Machine-learning estimates for possibly hypothetical materials (not simulated directly):

Crystal; Functional; Remark; Energy of formation from the elements [eV atom⁻¹]
melt-quenched amorphous 61.5B2O3-29.1SiO2-9.4P2O5 (mol%); ML-r²SCAN+rVV10; a learned potential made the glass; -2.57